* amorphous Co66B26Sc8: ML-r2SCAN (remark: a learned potential made the glass; the modulus is about 15% above a fully relaxed glass's) Young's modulus 177 GPa
* AgPd2AlSe4 (space group Pbca): ML-HSE06 estimated band gap 1.2 eV
* Y5RuPd4 (space group P4/mmm): ML-r2SCAN shear modulus 36 GPa
* crystalline Re3Pt gate on amorphous ZrO2, with 4.5 interfacial O atoms per nm²: ML-r2SCAN (remark: a learned potential made the glass; this method failed a lab check) effective work function 4.8 eV